Compound  Space group  System  Functional  Result
Ba4CdTe5  P3m1  (11-20) surface  ML-RPBE  RPBE adsorption energy of CO -0.18 eV
(10-10) hexagonal intermetallic MnMgSn surface  #194  -  ML-r²SCAN  work function Φ 3.94 eV
NaLiMgSnSe4  Pcca  (101) surface  ML-r2SCAN+rVV10  surface energy σ 0.43 J/m^2
Sr₄Al₆O₁₂Te sodalite  -  -  ML-r²SCAN  r2SCAN-BTE orientationally averaged lattice thermal conductivity at 300 K in the isotopically pure limit 1.70 W m⁻¹ K⁻¹